Surrogate-model predictions for materials that may not exist (not simulated directly):

crystal & space group & theory & effective mass of electrons [m₀] \\
\hline
monoclinic FrAg$_2$CuSe$_2$ & No. 12 & ML-r2SCAN+rVV10 & 0.4 \\
tetragonal NpBr$_5$ & No. 87 & ML-r2SCAN+rVV10 & 7 \\
triclinic C$_{11}$H$_{11}$NO$_3$S$_2$ & No. 2 & ML-r2SCAN+rVV10 & 6 \\
monoclinic MgMoS$_4$ & No. 12 & ML-DFT-r2SCAN & 1.1 \\
Mg3Al4In2Si3Sb12 & C2/m & ML-r2SCAN+rVV10 & 0.3 \\
triclinic RbTl$_2$ScF$_6$ & No. 2 & ML-r2SCAN+rVV10 & 0.7 \\
tetragonal K$_2$MgSb$_6$ & No. 127 & ML-r2SCAN+rVV10 & 0.3 \\
orthorhombic Nb$_2$Pt$_3$S$_8$ & No. 55 & ML-r2SCAN+rVV10 & 0.6 \\
orthorhombic Ca$_2$ZnTiO$_5$ & No. 62 & ML-r2SCAN+rVV10 & 1.5 \\
monoclinic GeAs$_2$S$_5$ & No. 13 & ML-r2SCAN+rVV10 & 0.8 \\
monoclinic GaOsO$_4$ & No. 14 & ML-DFT-r2SCAN & 1.5 \\
monoclinic Sr$_6$Cd$_2$Ga$_2$O$_{11}$ & No. 5 & ML-DFT-r2SCAN & 0.4 \\
monoclinic Ag$_2$C$_6$H$_3$O$_4$SBr·H$_2$O & No. 14 & ML-r2SCAN+rVV10 & 4 \\
cubic Eu$_3$Sb$_5$O$_{12}$ & No. 217 & ML-DFT-r2SCAN & 26 \\
triclinic C$_6$H$_{12}$O$_2$N$_2$ & No. 2 & ML-r2SCAN+rVV10 & 4 \\
tetragonal Tl$_2$NaPdF$_6$ & No. 139 & ML-DFT-r2SCAN & 3 \\
monoclinic C$_6$H$_{12}$O$_4$·H$_2$O & No. 5 & ML-r2SCAN+rVV10 & 3 \\
monoclinic La$_3$Ta$_2$O$_2$N$_5$ & No. 5 & ML-DFT-r2SCAN & 0.6 \\
monoclinic Sm$_2$MgSnO$_6$ & No. 14 & ML-DFT-r2SCAN & 0.5 \\
orthorhombic Cs$_2$HgGeCl$_6$ & No. 50 & ML-r2SCAN+rVV10 & 0.5 \\
trigonal Mg$_3$B$_2$I$_{12}$ & No. 147 & ML-DFT-r2SCAN & 1.7 \\
K2HfF6 & Fm-3m & ML-DFT-r2SCAN & 0.6 \\
Zn2HfGeW2O12 & Pnc2 & ML-DFT-r2SCAN & 2.1 \\
orthorhombic FrSbS$_3$ & No. 71 & ML-r2SCAN+rVV10 & 0.8 \\
monoclinic RbLaSiO$_4$ & No. 11 & ML-DFT-r2SCAN & 0.7 \\
hexagonal K$_2$NaIrBr$_6$ & No. 186 & ML-r2SCAN+rVV10 & 1.3 \\
Ge6H5N3OCu & P21 & ML-r2SCAN+rVV10 & 1.5 \\
hexagonal NaBeSb & No. 194 & ML-DFT-r2SCAN & 0.6 \\
VPbMnCl6 & P1 & ML-r2SCAN+U+rVV10 & 5 \\
monoclinic C$_8$H$_{10}$Cl$_2$NiN$_4$O$_2$ & No. 15 & ML-r2SCAN+rVV10 & 9 \\
CsScVI6 & P312 & ML-r2SCAN+U+rVV10 & 9 \\
Zn3Ni3PtO8 & R-3m & ML-r2SCAN+U & 0.5 \\